Approximate values from a learned model for materials that may not exist

BiGd5In6 [C2/m]; ML-r²SCAN+rVV10; root mean square (RMS) electron velocity on the Fermi surface: 4.0 ×10⁵ m/s
Pt2RhSc8 [P4/nmm]; ML-DFT-r2SCAN; root mean square (RMS) electron velocity on the Fermi surface: 1.9 ×10⁵ m/s